Properties predicted by machine learning for real and hypothetical materials (not first-principles results)

ML-r²SCAN+rVV10 predicts that C60Co31Nb9 glass (ρ = 1.739 g/cm³) (remark: a learned potential made the glass) has a formation energy per atom (E_form) of 0.49 eV atom⁻¹.
ML-r²SCAN+rVV10 predicts that amorphous Ge35In7Te58 (remark: a learned potential made the glass) has a formation energy per atom (E_form) of -0.01 eV atom⁻¹.
ML-r²SCAN+rVV10 gives amorphous Sb85Mg15 oxide (remark: a learned potential made the glass) a formation energy per atom (E_form) of -1.63 eV atom⁻¹.
ML-r²SCAN+rVV10 predicts that Hf35Se27Te38 glass (remark: a learned potential made the glass) has a formation energy per atom (E_form) of -0.91 eV atom⁻¹.